Predictions of a model fitted to DFT for materials that may not exist.

Ga9Hg2Te9S2 (space group P1, no. 1) (temperature: 300) was studied in ML-r2SCAN, where its mean lattice thermal conductivity with one isotope of each element at 300 K by the Boltzmann equation in r2SCAN equals 1.38 W/(m K). Within ML-r²SCAN+rVV10, Mg12Sb3Te2P3O (space group I4mm) (at 300 K) is found to have an isotopically pure lattice thermal conductivity of 2.15 W/(m K). Sr3CrN3 (space group Cmcm, no. 63) (at 300 kelvin) was studied in ML-r2SCAN, where its isotopically pure lattice thermal conductivity equals 4.9 W/(m K). Within ML-r²SCAN+rVV10, Sr2MgAs2 (space group Ibam, no. 72) (at 300 kelvin) is found to have an isotopically pure lattice thermal conductivity of 2.30 W/(m K). Within ML-r2SCAN, LaAg2BiO2Se2 (space group P4mm) (at 300 K) is found to have an isotopically pure lattice thermal conductivity of 0.98 W/(m K). Within ML-r2SCAN, Ga4Ti3O12 (space group P-1) (at 300 K) is found to have an isotopically pure lattice thermal conductivity of 3.8 W/(m K). Sr3TeW2O12 (space group Pbca, no. 61) (at 300 kelvin) was studied in ML-r2SCAN, where its isotopically pure lattice thermal conductivity equals 1.34 W/(m K). Al2AsPSe7 (space group P1) (at 300 K) was studied in ML-r²SCAN+rVV10, where its isotopically pure lattice thermal conductivity equals 1.14 W/(m K). KAuS2 (space group C2/m, no. 12) (at 300 kelvin) was studied in ML-r2SCAN, where its isotopically pure lattice thermal conductivity equals 4.1 W/(m K). CuFeAlO4 (space group Imma, no. 74) (at 300 kelvin) was studied in ML-r²SCAN+U, where its isotopically pure lattice thermal conductivity equals 17.1 W/(m K). Within ML-r2SCAN, calcium zirconium borate (space group R-3, no. 148) (at 300 kelvin) is found to have an isotopically pure lattice thermal conductivity of 7.1 W/(m K). Within ML-r²SCAN+rVV10, CrSbS (space group P-1) is found to have a mean lattice thermal conductivity with one isotope of each element at 300 K by the Boltzmann equation in r2SCAN of 8.5 W/(m K). Mg3P11 (space group Cm, no. 8) (at 300 kelvin) was studied in ML-r2SCAN, where its isotopically pure lattice thermal conductivity equals 4.7 W/(m K). gadolinium zirconate (space group Cc, no. 9) (at 300 kelvin) was studied in ML-r2SCAN, where its isotopically pure lattice thermal conductivity equals 1.71 W/(m K). Within ML-r2SCAN, AlTiNbO6 (space group P42nm, no. 102) (at 300 kelvin) is found to have an isotopically pure lattice thermal conductivity of 5.9 W/(m K). MgGe2O5 (space group Pbcn) was studied in ML-r2SCAN, where its mean lattice thermal conductivity with one isotope of each element at 300 K by the Boltzmann equation in r2SCAN equals 9.4 W/(m K). Y2MgZnTeS4 (space group P-4m2) was studied in ML-r²SCAN+rVV10, where its mean lattice thermal conductivity with one isotope of each element at 300 K by the Boltzmann equation in r2SCAN equals 5.6 W/(m K). Ba2LaAg5Se6 (space group C2/m) was studied in ML-r²SCAN+rVV10, where its mean lattice thermal conductivity with one isotope of each element at 300 K by the Boltzmann equation in r2SCAN equals 0.58 W/(m K). BaSrAlF7 (space group P2/c, no. 13) was studied in ML-r2SCAN, where its mean lattice thermal conductivity with one isotope of each element at 300 K by the Boltzmann equation in r2SCAN equals 1.22 W/(m K). CdBe2Te3 (space group Cmc21, no. 36) (temperature: 300) was studied in ML-r²SCAN+rVV10, where its mean lattice thermal conductivity with one isotope of each element at 300 K by the Boltzmann equation in r2SCAN equals 8.8 W/(m K). LiZnInS3 (space group R3m, no. 160) was studied in ML-r²SCAN+rVV10, where its mean lattice thermal conductivity with one isotope of each element at 300 K by the Boltzmann equation in r2SCAN equals 8.1 W/(m K). Sr2BeZn12O15 (space group I-42m) was studied in ML-r2SCAN, where its mean lattice thermal conductivity with one isotope of each element at 300 K by the Boltzmann equation in r2SCAN equals 4.8 W/(m K). Within ML-r²SCAN+rVV10, RbNaMgCl4 (space group Pmc21) (at 300 K) is found to have an isotopically pure lattice thermal conductivity of 0.99 W/(m K). Li2Y2FeS5 (space group P21/m, no. 11) (at 300 kelvin) was studied in ML-r²SCAN+rVV10, where its isotopically pure lattice thermal conductivity equals 2.40 W/(m K). Within ML-r2SCAN, BaScHO2 (space group P3221) (at 300 K) is found to have an isotopically pure lattice thermal conductivity of 4.5 W/(m K). Within ML-r²SCAN+U, Sr2Mo3O8 (space group P63mc, no. 186) (at 300 kelvin) is found to have an isotopically pure lattice thermal conductivity of 4.5 W/(m K). Fe3TiV2(PO4)6 (space group P1) (at 300 K) was studied in ML-r²SCAN+U, where its isotopically pure lattice thermal conductivity equals 3.11 W/(m K). Y2PtZrO6 (space group C2/m, no. 12) (at 300 kelvin) was studied in ML-r2SCAN, where its isotopically pure lattice thermal conductivity equals 7.6 W/(m K). Mg3SeO2 (space group Cc, no. 9) was studied in ML-r²SCAN+rVV10, where its mean lattice thermal conductivity with one isotope of each element at 300 K by the Boltzmann equation in r2SCAN equals 13.1 W/(m K). Within ML-r²SCAN+rVV10, ZnSnAsP (space group R3m, no. 160) (at 300 kelvin) is found to have an isotopically pure lattice thermal conductivity of 21.6 W/(m K). Li5FeO4 (space group Pbca) was studied in ML-r2SCAN, where its mean lattice thermal conductivity with one isotope of each element at 300 K by the Boltzmann equation in r2SCAN equals 5.7 W/(m K). Sb4Se5S (space group P21/m) was studied in ML-r²SCAN+rVV10, where its mean lattice thermal conductivity with one isotope of each element at 300 K by the Boltzmann equation in r2SCAN equals 0.92 W/(m K).